Estimated by a model fitted to DFT

When monoclinic Ta2O5 (100) with a SiC (110) [F-43m] overlayer is calculated with surrogate r2SCAN+rVV10, the work of interfacial separation is 1.88 J m-2.
We ran surrogate r2SCAN+rVV10 on bcc Li (111) with a tetragonal Ba2Nb5O9 (001) overlayer and found that its work of interfacial separation is 2 J m-2.